| compound | symmetry | theory | F_vib(50 K) [meV per atom] |
|---|---|---|---|
| NaTl3Cu4Te2O12 | C2/m | ML-r2SCAN | 56.4 |